BiSn2Sr2As5 (space group C2/c) was studied in ML-r2SCAN+rVV10, where its mean linear thermal expansion at 300 K equals 12.4 ppm/K. Within ML-r2SCAN, quasi-harmonic to first order, GaNiCoCr (space group F-43m) is found to have a mean linear thermal expansion at 300 K by r2SCAN of 11.0 10⁻⁶/K. MnScO3 (space group R3m) was studied in ML-r2SCAN, where its mean linear thermal expansion at 300 K equals 6.5 ppm/K. Within ML-r2SCAN, quasi-harmonic to first order, Be2La4CdZnO10 (space group P21) is found to have a mean linear thermal expansion at 300 K by r2SCAN of 10.2 10⁻⁶/K. RbLi2AsS4 (space group I-42m) was studied in ML-r2SCAN, where its mean linear thermal expansion at 300 K equals 24.6 ppm/K. Within ML-r2SCAN, quasi-harmonic to first order, Mn2Ni3Mg3 (space group P4/mmm) is found to have a mean linear thermal expansion at 300 K by r2SCAN of 15.6 10⁻⁶/K. Within ML-r2SCAN, FeGa6Ta (space group F-43m) is found to have a mean linear thermal expansion at 300 K of 13.6 ppm/K. W2Re16Ti3C5 (space group Imm2) was studied in ML-r2SCAN, where its mean linear thermal expansion at 300 K equals 5.0 ppm/K.